Rough figures, taken from calculations and perturbed at random.

Question: For a Cu interstitial defect paired with a Ge dopant on a Si site (Cu_i–Ge_Si) in α-quartz SiO2 (P3221), what is the binding energy (positive if they attract) (Fermi level at mid-gap) in approximate HSE06? Answer: 0.6 eV.
Using approximate HSE06, we find that the transition level above valence band (+3/+1) for F on O's site next to a vacancy of O in α-SnO (P4/nmm) is 0.32 eV.
If approximate r2SCAN is used for Te in place of Ge or Si at the interface of Si0.5Ge0.5 on Ge(001) (1.55×10¹⁴ per cm²) (remark: the alloy is an ordered stand-in), the resulting segregation energy (from the interior of Si0.5Ge0.5) is about 0.0 eV.
For the InGaP (31.25% In)/AlGaAs (31.25% Al) heterojunction, strained to GaAs (110), the hole barrier from the first layer into the second expected from approximate HSE06+SOC is -0.2 eV.
Approximate r2SCAN predicts the lowest energy found relative to the nearest pair (charge +2, 3.85 Å apart) for As on a lattice site paired with As on a lattice site (As_Si–As_Si) in diamond cubic Si to be -0.2 eV.
Applied to Ni migration by the vacancy mechanism in TiSi2 (Fddd, C54, on Ti's site, paired with a vacancy of Ti), approximate r2SCAN gives the migration barrier (along [1 1 0]) as 3.76 eV.
In the approximate r²SCAN+rVV10 with HSE06 band edges description of R-3m B (10-11) on top of P-3m1 MgBe2N2 (0001), the conduction offset (film less substrate) is -1.07 eV.
The segregation energy (from the interior of Ge) that approximate r2SCAN assigns to GaAs on Ge(001) with Se incorporated on Ge sites at the interface (0.78·10¹⁴ at./cm²) is -0.37 eV.
Our approximate r²SCAN with HSE06 band edges estimate of the hole barrier for the Mg2Au/4H-SiC (0001) interface (remark: this method failed its lab check) is 1.3 eV.
Result for Mn_i migration in ordered ferroelectric HfZrO4 (Pc, +3 charge state, unpaired electrons: 4), approximate HSE06 level, migration barrier (along [1 0 0]): 2.68 eV.
The approximate HSE06 metastable transition level below conduction band (+1/0) for Si on Ga's site next to a vacancy of Zn in InGaZnO4 (P2/m, an ordered alloy) is about 2.24 eV.
Estimated binding energy (positive if they attract) (C_Si(0) + Sb_Si(+1) + 2 e⁻ → C_Si–Sb_Si(-1)) for C on Si's site next to Sb on Si's site in diamond cubic Si (Fd-3m) (approximate HSE06): about -0.41 eV.
